Rough figures, taken from calculations and perturbed at random.

Within the approximate r²SCAN approximation, the dopant segregation energy (interface minus Si bulk) for the GaP/Si(001) heterojunction with As replacing an interfacial Si atom (1.69×10¹⁴ per cm²) takes the value about -0.11 eV.
We consider interstitial titanium diffusion in bulk 2H-molybdenum disulfide (P6$_3$/mmc, q=+2, unpaired electrons: 2) (remark: r2SCAN's barrier changed by -0.16 eV from the smaller supercell to the larger, so it may not be converged in the cell's size), for which the approximate r²SCAN E$_{mig}$ within the (0 0 1) plane is about 1.3 eV.
For the valence band offset ΔE$_v$ (positive if lower in In$_{0.875}$Ga$_{0.125}$As$_{0.875}$Sb$_{0.125}$) of the In$_{0.625}$Al$_{0.375}$As$_{0.6875}$Sb$_{0.3125}$/In$_{0.875}$Ga$_{0.125}$As$_{0.875}$Sb$_{0.125}$ interface (substrate: AlSb(001)), approximate HSE06 with spin–orbit coupling yields -0.15 eV.
With exchange and correlation described by approximate r²SCAN, the migration energy barrier along the [1 0 0] direction for C migration by the vacancy mechanism in ZrSiO4 (I41/amd, zircon-type, on O's site, paired with a vacancy of O, charge 0) (remark: In r2SCAN a form with the empty site further from the guest, or the host further rearranged, lies up to 0.8 eV below the lowest compact form) is 1.95 eV.
The approximate r²SCAN data give the binding energy of the complex ((Ca$_{\mathrm{Hf}}$–Zr$_{\mathrm{Hf}}$)$^{0}$ formed from Ca$_{\mathrm{Hf}}^{0}$ + Zr$_{\mathrm{Hf}}^{0}$, positive if bound) for a substitutional zirconium impurity at the hafnium site complexed with a substitutional calcium impurity at the hafnium site in monoclinic hafnium oxide (P2$_1$/c) (remark: the host may rearrange around Ca_Hf–Zr_Hf(0); the host may rearrange around Ca_Hf(0)) as about 0.1 eV.
